SbOCl (antimony chloride oxide) in No. 130, (110) face
functional: ML-r²SCAN+rVV10
ionization energy: 6.64 eV

Mg2ZrSn in P4/mmm, (110) surface
functional: ML-r2SCAN meta-GGA
work function: 3.57 eV